Sc5Pt2Au2 [Cmce] was studied in ML-r2SCAN, where its binding energy per atom relative to free atoms (SOC included) equals 5.15 eV atom⁻¹.

Y3Sn5Pt6Pb6 [P6_3/mmc, No. 194] was studied in ML-r2SCAN, where its binding energy per atom relative to free atoms (SOC included) equals 4.11 eV atom⁻¹.

TaScFeCu [F-43m, No. 216] was studied in ML-r2SCAN, where its binding energy per atom relative to free atoms (SOC included) equals 4.99 eV atom⁻¹.

Ba2Mg3NiBi2N2 [Cmmm, No. 65] was studied in ML-r²SCAN+rVV10, where its binding energy per atom relative to free atoms (SOC included) equals 3.50 eV atom⁻¹.

Within ML-r2SCAN, Sr3ZnPd3 [C2/m, No. 12] is found to have a binding energy per atom relative to free atoms (SOC included) of 3.33 eV atom⁻¹.

Within ML-r²SCAN+rVV10, Ag3NbTe2O2 [Cmm2, No. 35] is found to have a binding energy per atom relative to free atoms (SOC included) of 4.13 eV atom⁻¹.

Ti2BN [Cmcm] was studied in ML-r2SCAN, where its binding energy per atom relative to free atoms (SOC included) equals 6.53 eV atom⁻¹.

BiSc4C3 [P6_3/mmc, No. 194] was studied in ML-r2SCAN, where its binding energy per atom relative to free atoms (SOC included) equals 5.78 eV atom⁻¹.

Ba4RhNp2O10 [Pc, No. 7] was studied in ML-r2SCAN, where its binding energy per atom relative to free atoms (SOC included) equals 5.89 eV atom⁻¹.

VNi9Zn2 [P4/mmm, No. 123] was studied in ML-r2SCAN, where its binding energy per atom relative to free atoms (SOC included) equals 4.27 eV atom⁻¹.

Zr6TiV2Ge3O3 [P4/mmm, No. 123] was studied in ML-r2SCAN, where its binding energy per atom relative to free atoms (SOC included) equals 6.05 eV atom⁻¹.

ordered Ta2Al2.5In7.5Ni3Rh9 [P4/mmm, No. 123] was studied in ML-r2SCAN, where its binding energy per atom relative to free atoms (SOC included) equals 4.76 eV atom⁻¹.